Estimates from a network trained on simulations (not simulated directly).

Al0.6875Ga0.3125As0.1875Sb0.8125/GaSb heterojunction, coherently strained to (001)-oriented InAs
functional: ML-HSE06+SOC
remark: this method failed a lab check
CBM of GaSb relative to Al0.6875Ga0.3125As0.1875Sb0.8125: -0.36 eV

SnMnZn2O6 (space group Imma)
functional: ML-r2SCAN+U
remark: without LO-TO splitting
highest Γ-point phonon frequency: 718 cm-1

Th2SiH2S (space group P-3m1)
functional: ML-r2SCAN+rVV10
compression modulus: 103 GPa

Ru2P on In2AsP(001)
functional: ML-DFT-r2SCAN
interface energy per unit area: 0.82 J/m^2

Sn5Al2Hf5K2 (space group Pc)
functional: ML-DFT-r2SCAN
compression modulus: 41.3 GPa

Fm-3m CaF2(110) on P-4m2 InGaSb2(112) [zincblende (110)]
functional: ML-r2SCAN+rVV10
remark: this method failed a lab check
work of separation W_sep: 0.39 J/m^2

Co host with N solute at T = 700 K
functional: ML-DFT-r2SCAN
Gibbs energy of GB segregation: -0.61 eV

Zn3RhCu2 (space group R-3m)
functional: ML-DFT-r2SCAN
formation energy: -0.23 eV atom⁻¹

F12H20N2OSi (space group P21)
functional: ML-r2SCAN+rVV10
effective mass of a hole (m*_h): 25.4 m₀

In8Au3Sr3 (space group C2/m)
functional: ML-DFT-r2SCAN
modulus of rigidity: 24.0 GPa

crystalline W3TiN4 on amorphous HfO2
functional: ML-DFT-r2SCAN
remark: a learned potential made the glass; this method failed a lab check
effective workfunction Φ_eff: 4.21 eV

K2PtCl4(100)/BaB2O4(11-20) stack
functional: ML-r2SCAN+rVV10 with HSE06 band edges
VBM of K2PtCl4 relative to BaB2O4: 1.06 eV

Cd0.75Mg0.25Se/Al0.6875Ga0.3125Sb on InAs0.625P0.375(110)
functional: ML-HSE06+SOC
remark: this method failed a lab check
VBM of Cd0.75Mg0.25Se relative to Al0.6875Ga0.3125Sb: -1.65 eV

ZnY5Se4 (space group I4/m)
functional: ML-DFT-r2SCAN
resistivity ρ at 300 K: 43.7 μΩ-cm

β-Al0.5In0.25Ga1.25O3/β-Al0.75In0.25GaO3 heterojunction, coherently strained to (−201)-oriented β-AlIn0.25Ga0.75O3
functional: an ML model of a dielectric-dependent hybrid+SOC
remark: this method failed a lab check
CBM of β-Al0.75In0.25GaO3 relative to β-Al0.5In0.25Ga1.25O3: 0.25 eV

Ga2Cd3As2Se2S (space group Cm)
functional: ML-DD-r2SCANH with spin-orbit coupling
predicted band-gap energy: 1.34 eV

PuBr3·6H2O (space group P2/c), (001) surface, from the bulk band edges
functional: ML-DFT-r2SCAN
VBM depth below vacuum: 4.94 eV

barium bismuthate (space group P-3)
functional: ML-r2SCAN+rVV10
electron band mass: 0.31 m₀

Ga2Ag3MgHf3 (space group Amm2)
functional: ML-DFT-r2SCAN
modulus of rigidity: 53 GPa

IrPrGe3 (space group I4mm)
functional: ML-PBEsol+SOC
resistivity ρ at 300 K: 27.5 μΩ-cm

CaHfO3/SrZrO3 heterojunction, coherently strained to (001)-oriented La0.5Y0.5ScO3
functional: an ML model of a dielectric-dependent hybrid+SOC
remark: this method failed a lab check
VBM of CaHfO3 relative to SrZrO3: 0.10 eV

VCuSbO6 (space group P42nm)
functional: ML-r2SCAN+U
formation energy: -1.64 eV atom⁻¹

CdBeMgSe3 (space group Cc), point defect Mg_i, at the chemical potential limit most favorable to the defect
functional: ML-r2SCAN+rVV10 with HSE06 band edges
remark: further charges may be stable
formation energy (E_F = E_g/2): 1.91 eV

Cu5ZnP (space group P4/mmm), (111) surface
functional: ML-DFT-r2SCAN
electron work function: 4.74 eV